Calculated results with some random noise added

monoclinic HfO2, W in place of one Hf atom beside S in place of one O atom by approximate HSE06 (remark: some electrons of S_O–W_Hf(-3) may be the host's own; a level of S_O–W_Hf may be missing) -> transition level above valence band (-1/-3) 5.22 eV
4H-SiC (space group P63mc), one Mg atom in place of a host Si atom adjacent to one H atom in an interstitial position by approximate HSE06 -> ε(+1/0) above the valence band maximum 0.41 eV